Estimated by a model fitted to DFT

When the +4 state of the interstitial Ge atom in ZrO2 [P42/nmc] (tetragonal) is calculated with ML-HSE06, the energy barrier for diffusion (excluding formation) is 2.56 eV.